{"compound": "TlCl(110) (Pm-3m)/BaSnO3(110) (Pm-3m)", "method": "ML-r2SCAN+rVV10 with HSE06 band edges", "VBO (TlCl relative to BaSnO3) [eV]": 0.93}
{"compound": "ThO2(111) (Fm-3m)/WSe2(0001) (P63/mmc)", "method": "ML-r2SCAN+rVV10 with HSE06 band edges", "VBO (ThO2 relative to WSe2) [eV]": -1.81}
{"compound": "Cmcm BaPdS2(110) on Fd-3m Y2Ti2O7(100)", "method": "ML-r2SCAN+rVV10 with HSE06 band edges", "VBO (BaPdS2 relative to Y2Ti2O7) [eV]": 2.35}
{"compound": "Sr2ZnN2(001) (I4/mmm)/GaP(100) (F-43m)", "method": "ML-r2SCAN+rVV10 with HSE06 band edges", "VBO (Sr2ZnN2 relative to GaP) [eV]": -0.09}
{"compound": "Imma Ca3GeO(121) on R-3m CuCrO2(1-102)", "method": "ML-r2SCAN+rVV10 with HSE06 band edges", "VBO (Ca3GeO relative to CuCrO2) [eV]": 2.46}
{"compound": "BN(100) (F-43m)/Al2O3(01-12) (R-3c)", "method": "ML-r2SCAN+rVV10 with HSE06 band edges", "VBO (BN relative to Al2O3) [eV]": 2.82}
{"compound": "KCl(100) (Fm-3m)/Ba5Nb4O15(0001) (P-3m1)", "method": "ML-r2SCAN+rVV10 with HSE06 band edges", "VBO (KCl relative to Ba5Nb4O15) [eV]": -0.56}
{"compound": "LiI(100) (Fm-3m)/ZnS(100) (F-43m), coincidence cell 2", "method": "ML-r2SCAN+rVV10 with HSE06 band edges", "VBO (LiI relative to ZnS) [eV]": -0.20}
{"compound": "CsHgF3(110) (Pm-3m)/WSe2(0001) (P63/mmc)", "method": "ML-r2SCAN+rVV10 with HSE06 band edges", "VBO (CsHgF3 relative to WSe2) [eV]": -1.92}
{"compound": "SnF4(001) (I4/mmm)/GdNbO4(010) (C2/c)", "method": "ML-r2SCAN+rVV10 with HSE06 band edges", "remark": "4f levels left out", "VBO (SnF4 relative to GdNbO4) [eV]": -3.74}
{"compound": "I-42d MgSiAs2(100) on R-3m MgCN2(01-12)", "method": "ML-r2SCAN+rVV10 with HSE06 band edges", "VBO (MgSiAs2 relative to MgCN2) [eV]": 2.08}
{"compound": "MgIn2S4(100) (Fd-3m)/Sr3Sn2O7(100) (Cmcm)", "method": "ML-r2SCAN+rVV10 with HSE06 band edges", "VBO (MgIn2S4 relative to Sr3Sn2O7) [eV]": 0.22}
{"compound": "R-3c LaAlO3(01-12) on P63/mmc Sc2O2S(0001)", "method": "ML-r2SCAN+rVV10 with HSE06 band edges", "VBO (LaAlO3 relative to Sc2O2S) [eV]": -0.68}
{"compound": "Bi4Ge3O12(100) (I-43d)/PtF4(010) (Fdd2), coincidence cell 3", "method": "ML-r2SCAN+rVV10 with HSE06 band edges", "VBO (Bi4Ge3O12 relative to PtF4) [eV]": 0.79}
{"compound": "Sr4As2O(001) (I4/mmm)/GeO2(100) (P42/mnm)", "method": "ML-r2SCAN+rVV10 with HSE06 band edges", "VBO (Sr4As2O relative to GeO2) [eV]": 3.58}
{"compound": "KHoS2(0001) (R-3m)/Ge(110) (Fd-3m), coincidence cell 2", "method": "ML-r2SCAN+rVV10 with HSE06 band edges", "remark": "4f levels left out", "VBO (KHoS2 relative to Ge) [eV]": -0.39}
{"compound": "PbSe(100) (Fm-3m)/CuGaSe2(110) (I-42d)", "method": "ML-r2SCAN+rVV10 with HSE06 band edges", "VBO (PbSe relative to CuGaSe2) [eV]": 0.20}
{"compound": "MoO3(100) (Pnma)/SrAl4O7(001) (C2/c)", "method": "ML-r2SCAN+rVV10 with HSE06 band edges", "VBO (MoO3 relative to SrAl4O7) [eV]": -1.69}
{"compound": "Pm-3m BaZrO3(100) on P21/c La2SiO5(100)", "method": "ML-r2SCAN+rVV10 with HSE06 band edges", "VBO (BaZrO3 relative to La2SiO5) [eV]": 0.29}
{"compound": "PtS2(0001) (P-3m1)/BaCd2Bi2(0001) (P-3m1)", "method": "ML-r2SCAN+rVV10 with HSE06 band edges", "VBO (PtS2 relative to BaCd2Bi2) [eV]": -1.11}
{"compound": "I-42d CuAlS2(110) on R-3m NaScO2(10-14)", "method": "ML-r2SCAN+rVV10 with HSE06 band edges", "VBO (CuAlS2 relative to NaScO2) [eV]": 1.84}
{"compound": "P-4m2 AlInAs2(001) [zincblende (100)] on Fd-3m Si(100), fit 3", "method": "ML-r2SCAN+rVV10 with HSE06 band edges", "VBO (AlInAs2 relative to Si) [eV]": -0.25}
{"compound": "YOF(0001) (R-3m)/MgAl2C2(0001) (P-3m1)", "method": "ML-r2SCAN+rVV10 with HSE06 band edges", "VBO (YOF relative to MgAl2C2) [eV]": -4.48}
{"compound": "P42/mnm MnF2(100) on P-43m Cu3TaSe4(110)", "method": "ML-r2SCAN+rVV10 with HSE06 band edges", "VBO (MnF2 relative to Cu3TaSe4) [eV]": -1.66}
{"compound": "Sb2Se3(100) (Pnma)/SiSe2(010) (Ibam)", "method": "ML-r2SCAN+rVV10 with HSE06 band edges", "VBO (Sb2Se3 relative to SiSe2) [eV]": 0.88}
{"compound": "HfPdSn(110) (F-43m)/ZnCN2(110) (I-42d)", "method": "ML-r2SCAN+rVV10 with HSE06 band edges", "VBO (HfPdSn relative to ZnCN2) [eV]": 2.29}
{"compound": "CaF2(111) (Fm-3m)/Sr2SnS4(010) (Ama2)", "method": "ML-r2SCAN+rVV10 with HSE06 band edges", "VBO (CaF2 relative to Sr2SnS4) [eV]": -4.29}
{"compound": "SrTiO3(110) (Pm-3m)/CaMnO3(001) (Pnma)", "method": "ML-r2SCAN+rVV10 with HSE06 band edges", "VBO (SrTiO3 relative to CaMnO3) [eV]": 0.17}
{"compound": "PbTe(111) (Fm-3m)/C(111) (Fd-3m)", "method": "ML-r2SCAN+rVV10 with HSE06 band edges", "VBO (PbTe relative to C) [eV]": 1.07}
{"compound": "MgS(100) (Fm-3m)/Na2S(111) (Fm-3m)", "method": "ML-r2SCAN+rVV10 with HSE06 band edges", "VBO (MgS relative to Na2S) [eV]": -0.28}
{"compound": "P21/c La2Si2O7(011) on Fm-3m PbS(111)", "method": "ML-r2SCAN+rVV10 with HSE06 band edges", "VBO (La2Si2O7 relative to PbS) [eV]": -2.87}
{"compound": "Fm-3m Ba2MgWO6(111) on P-4m2 InGaSb2(100) [zincblende (110)]", "method": "ML-r2SCAN+rVV10 with HSE06 band edges", "VBO (Ba2MgWO6 relative to InGaSb2) [eV]": -2.30}